Within ML-r²SCAN, Ga2 S5 Sr2 in P41212 is found to have a B0 of 43.6 GPa. Au4 Mg1 O8 Zn1 in P2/c was studied in ML-r²SCAN, where its B0 equals 105 GPa.